ML estimates for known or invented materials

ML-r²SCAN run on orthorhombic NaGaTe2 (space group #26) finished: lattice contribution to the thermal conductivity at room temperature (directional average, single isotope per element, r2SCAN + BTE) = 1.32 W/mK
ML-r²SCAN run on tetragonal ordered Cd0.5Zn0.5S (space group #122), at 300 kelvin finished: isotopically pure κph = 10.8 W/mK
ML-r²SCAN run on monoclinic Ba3Sm4O9 (space group #4), temperature: 300 finished: lattice contribution to the thermal conductivity at room temperature (directional average, single isotope per element, r2SCAN + BTE) = 1.06 W/mK
ML-r²SCAN+U run on rhombohedral Be2FeSbO6 (space group #146), at 300 kelvin finished: isotopically pure κph = 15.6 W/mK